Surrogate-model predictions

formula; system; theory; remark; location of ε(-1/-2) above the valence band edge [eV]
monoclinic HfO2; Re replacing a Hf atom next to interstitial N; ML-estimated HSE06; shallow levels aren't counted; 3.63